Na3Cr3TiS8 (02-21) (space group #166)
functional: ML-DFT (r2SCAN)
surface formation energy: 0.57 J m-2

Pb4GeO6 (01-12) (space group #167)
functional: ML-r2SCAN+U
surface formation energy: 0.26 J m-2

MgIn2SiN4 (1 1 2) (space group #121)
functional: ML-r2SCAN+rVV10
surface formation energy: 2.32 J m-2

PbHf7O15 (0 0 1) (space group #4)
functional: ML-DFT (r2SCAN)
surface formation energy: 1.06 J m-2

Zr3Ta8B7 (0001) (space group #164)
functional: ML-DFT-PBEsol
surface formation energy: 2.72 J m-2

Mg8Zn3SnTe12 (1 0 1) (space group #1)
functional: ML-DFT (r2SCAN)
surface formation energy: 0.31 J m-2

CaHgO5 (1 1 2) (space group #67)
functional: ML-r2SCAN+rVV10
surface formation energy: 0.46 J m-2

HoPtPd (space group Imma), (011) surface
functional: ML-DFT (r2SCAN)
surface formation energy: 1.55 J m-2